ML-r²SCAN predicts that a-Fe₀.₇₇Zr₀.₁₂Si₀.₁₁ (remark: a learned potential made the glass; the modulus is about 15% above a fully relaxed glass's) has an E of 136 GPa.
ML-r2SCAN with HSE06's shift gives melt-quenched amorphous La₀.₅₆Ta₀.₃₄Zr₀.₁Ox (remark: a learned potential made the glass; this method failed a lab check) an estimated band gap energy by the Tauc method of 5.12 eV.
ML-HSE06 with spin–orbit coupling gives the GaAs₀.₇₅Sb₀.₂₅/Si₀.₃₇₅Ge₀.₅₆₂₅Sn₀.₀₆₂₅ interface (substrate: GaAs(110)) (remark: this method failed a lab check) a valence band offset of GaAs₀.₇₅Sb₀.₂₅ with respect to Si₀.₃₇₅Ge₀.₅₆₂₅Sn₀.₀₆₂₅ of 0.00 eV.
ML-HSE06 gives InCr₃O₆ [P-1] a ΔHf of -2.14 eV atom⁻¹.
ML-HSE06 gives TiTaO₄ [Cm] an estimated energy band gap of 1.58 eV.
ML-r2SCAN with HSE06 band edges gives Ni on Cu's site in LaCuO2 [R-3m] (remark: further charges may be stable) a transition level ε(−/0) measured from the VBM of 2.55 eV.
ML-HSE06 with spin–orbit coupling gives Hg0.125Mg0.875Te/Cd0.8125Mg0.1875Te on CdTe(001) (remark: this method failed a lab check) a valence band offset of Hg₀.₁₂₅Mg₀.₈₇₅Te with respect to Cd₀.₈₁₂₅Mg₀.₁₈₇₅Te of -0.36 eV.
ML-r²SCAN predicts that W₃PoTe₁₂O₄₈ [P1] has a shear modulus μ of 95 GPa.
ML-r2SCAN+D3 predicts that melt-quenched amorphous Se₀.₄₆Ge₀.₂₈S₀.₂Ga₀.₀₆ (remark: a learned potential made the glass) has a ΔE_form of -0.25 eV atom⁻¹.
ML-r2SCAN+rVV10 with HSE06 band edges predicts that LaCuOSe(100) covered by Ti₅Te₄(100) (remark: this method failed a lab check) has an Ec − EF at the interface of 1.51 eV.
ML-r²SCAN predicts that Lu2RuS5 [P63/mmc] has a ΔHf of -1.41 eV atom⁻¹.
ML-r²SCAN gives a crystalline Nb₃HfN₄ electrode on amorphous ZrO₂ (remark: a learned potential made the glass; this method failed a lab check) an EWF of 3.60 eV.
ML-r²SCAN gives melt-quenched amorphous Mg₀.₈₇La₀.₁₁Si₀.₀₂Ox (remark: a learned potential made the glass) a ΔE_form of -2.86 eV atom⁻¹.
ML-r2SCAN+D3 gives amorphous Si20Se4Te76 (remark: a learned potential made the glass) a ΔE_form of 0.04 eV atom⁻¹.
ML-r2SCAN+rVV10 gives a β-LiAlH₄(112) slab a γ_surf of 0.35 J/m².
ML-r2SCAN+rVV10 predicts that melt-quenched amorphous silver-tellurium-selenium (20 at.% Ag, 40 at.% Te and 40 at.% Se) (remark: a learned potential made the glass) has a mass density of 6.12 g/cm³.
ML-r²SCAN predicts that the CoSb/SiGe(001) interface has an interface energy of 0.81 J/m².
ML-r²SCAN gives the (100) surface of ZnGeSb2 [P21/m] an electron work function of 4.51 eV.
ML-r2SCAN+rVV10 gives Cr₂Ge₃O₁₂ [C2/c] (remark: without LO-TO splitting) a maximum zone-center phonon frequency (no LO-TO splitting) of 977 1/cm.
an ML model of a dielectric-dependent hybrid with spin–orbit coupling gives β-Al1.25In0.25Ga0.5O3/β-Al1.25Ga0.75O3 on β-Al0.5Ga1.5O3(−201) (remark: this method failed a lab check) a conduction band offset of β-Al₁.₂₅Ga₀.₇₅O₃ with respect to β-Al₁.₂₅In₀.₂₅Ga₀.₅O₃ of 0.28 eV.
ML-r²SCAN predicts that crystalline Zr3MoC4 on amorphous Al2O3 (remark: a learned potential made the glass) has an unrelaxed work of adhesion of 1.41 J/m².
ML-r2SCAN+U predicts that BaSeF [C2/m] has a ΔHf of -2.93 eV atom⁻¹.
ML-r²SCAN gives SiO₂/HfO₂ (amorphous, oxide dipole layer with Ag/Ta = 50/50) (remark: a learned potential made the glass; this method failed a lab check; the HfO2 is largely crystalline) a ΔVth of -0.670 V.
ML-r²SCAN predicts that Al₂SiO₅ [P4₂/mnm] has an ion-clamped dielectric constant (r²SCAN) of 2.78.